Crystal & Space group & Functional & Cohesive energy (E$_{coh}$) [eV atom⁻¹] \\
\hline
Co$_{3}$In$_{4}$Cu & P4/mmm & ML-r2SCAN & 3.32 \\
Cs$_{3}$InAs$_{2}$ & Ibam & ML-r2SCAN+rVV10 & 2.45 \\
Sr4Ca9LaAl14Fe & P-6m2 & ML-r2SCAN & 3.21 \\
C8F8Br4O2 & P-1 & ML-r2SCAN+rVV10 & 4.59 \\